crystalline Mo3Pd on an amorphous ZrO2 substrate, interfacial oxygen 7 nm⁻² by ML-r2SCAN (remark: a learned potential made the glass; this method failed a lab check) -> effective work function (EWF) 4.63 eV
amorphous Al19.7Mg18.4Si4.7O57.3 by ML-r2SCAN (remark: a learned potential made the glass) -> predicted energy gap including band tails 3.85 eV
Pr8C3S2 [C2/m, No. 12], (100)-oriented surface by ML-r2SCAN -> work function Φ 3.38 eV
FrSn2(AsO4)3 [R-3c, No. 167] by ML-HSE06 -> optical permittivity ε_opt 2.94